Surrogate-model predictions for possibly hypothetical materials

ML-r2SCAN meta-GGA run on Mg2GeSiN4 (I-4, #82) finished: εs = 8.5